{"formula": "Pt₃Sn (111)–rock salt-structured hafnium carbide (110) interface", "xc": "ML-r2SCAN+rVV10", "remark": "this method failed a lab check", "work of separation [J/m²]": 4.04}
{"formula": "ruthenium (0001)–silica (0001) (quartz type) interface", "xc": "ML-r2SCAN+rVV10", "remark": "this method failed a lab check", "work of separation [J/m²]": 0.37}
{"formula": "copper (111)–ζ-Fe2N-structured dimolybdenum carbide (101) interface", "xc": "ML-r2SCAN+rVV10", "remark": "this method failed a lab check", "work of separation [J/m²]": 3.29}
{"formula": "Cu3Au(111) on HfGeO4(001) (scheelite structure)", "xc": "ML-r2SCAN+rVV10", "remark": "this method failed a lab check", "work of separation [J/m²]": 0.74}
{"formula": "scandium (0001)–CrB-structured niobium monoboride (111) interface", "xc": "ML-r2SCAN+rVV10", "remark": "this method failed a lab check", "work of separation [J/m²]": 3.86}
{"formula": "Ir(001) on Al2SiO5(101) (andalusite structure)", "xc": "ML-r2SCAN+rVV10", "remark": "this method failed a lab check", "work of separation [J/m²]": 1.13}
{"formula": "osmium (0001)–fluorite-structured nickel disilicide (110) interface", "xc": "ML-r2SCAN+rVV10", "remark": "this method failed a lab check", "work of separation [J/m²]": 4.37}
{"formula": "Ga(010) on LiAlO2(100) (γ-LiAlO2 structure)", "xc": "ML-r2SCAN+rVV10", "remark": "this method failed a lab check", "work of separation [J/m²]": 0.32}
{"formula": "osmium (0001)–pseudobrookite-structured tantalum(V) nitride (110) interface", "xc": "ML-r2SCAN+rVV10", "remark": "this method failed a lab check", "work of separation [J/m²]": 2.20}
{"formula": "Au(111) on ReO3(110) (rhenium trioxide structure)", "xc": "ML-r2SCAN+rVV10", "remark": "this method failed a lab check", "work of separation [J/m²]": 0.41}
{"formula": "tungsten (110)–A-type sesquioxide-structured lanthanum oxide (0001) interface", "xc": "ML-r2SCAN+rVV10", "remark": "this method failed a lab check", "work of separation [J/m²]": 1.62}
{"formula": "ruthenium aluminide (110)–tugarinovite-structured tungsten dioxide (111) interface", "xc": "ML-r2SCAN+rVV10", "remark": "this method failed a lab check", "work of separation [J/m²]": 2.19}
{"formula": "rhodium (111)–Al-terminated 211 MAX-structured Ta₂AlC (0001) interface", "xc": "ML-r2SCAN+rVV10", "remark": "this method failed a lab check", "work of separation [J/m²]": 5.17}
{"formula": "Cd(0001) on IrO2(100) (rutile structure)", "xc": "ML-r2SCAN+rVV10", "remark": "this method failed a lab check", "work of separation [J/m²]": 1.94}
{"formula": "AgMg(110) on CoSi(001) (FeSi structure)", "xc": "ML-r2SCAN+rVV10", "remark": "this method failed a lab check", "work of separation [J/m²]": 2.32}
{"formula": "lead (001)–rhombohedral MoB2-structured molybdenum diboride (101̄4) interface", "xc": "ML-r2SCAN+rVV10", "remark": "this method failed a lab check", "work of separation [J/m²]": 1.59}